Estimates for ideal, clean interfaces

Formula, Theory, Remark, Work of separation [J/m²]
I-4 Ni3P(100) on I4/mmm K2HgO2(001), ML-r2SCAN+rVV10, this method failed a lab check: work of separation, 0.5
orthorhombic ScAlN2 (100) [wurtzite (11-20)] on α-CdP2 (110), ML-r2SCAN+rVV10, -, 1